## MgGa2SiN4 (P21/m)
ML-r2SCAN+rVV10 results
isotopically pure average lattice thermal conductivity at 300 K (r2SCAN, BTE): 72 W/mK

## Pd (111) coating on LaB6 (111) (calcium hexaboride structure)
ML-r2SCAN+rVV10 results
remark: this method failed a lab check
interface separation energy: 3.05 J m-2